A fitted model's guesses for possibly hypothetical materials (not first-principles results):

When triclinic SnAsS in #2 is calculated with ML-r²SCAN+rVV10, the largest phonon DOS gap is 20 cm^-1. We ran ML-r²SCAN on Nb2Al3PO12 in C2/c and found that its largest phonon DOS gap is 41 cm^-1. We ran ML-r²SCAN on monoclinic Ba6CuRu2O12 in #12 and found that its largest phonon DOS gap is 20 cm^-1. When rhombohedral Sr4CaTe5 in #166 is calculated with ML-r²SCAN+rVV10, the largest phonon DOS gap is 6 cm^-1. We ran ML-r²SCAN on cubic IrSbS in #198 and found that its largest phonon DOS gap is 58 cm^-1. When hexagonal LiBaSb in #194 is calculated with ML-r²SCAN+rVV10, the largest phonon DOS gap is 150 cm^-1. We ran ML-r²SCAN+rVV10 on BaSrAs4 in Pm and found that its largest phonon DOS gap is 13 cm^-1. When rhombohedral TiW(PO4)3 in #161 is calculated with ML-r²SCAN+U, the largest phonon DOS gap is 204 cm^-1. We ran ML-r²SCAN on cubic MgPd2Al in #225 and found that its largest phonon DOS gap is 53 cm^-1. We ran ML-r²SCAN on trigonal yttrium oxycyanamide (Y2O2(CN2)) in #164 and found that its largest phonon DOS gap is 708 cm^-1. When monoclinic Zn4Ag5TeSeF9 in #8 is calculated with ML-r²SCAN, the largest phonon DOS gap is 9 cm^-1. We ran ML-r²SCAN on monoclinic RbCr3Se5 in #12 and found that its largest phonon DOS gap is 7 cm^-1.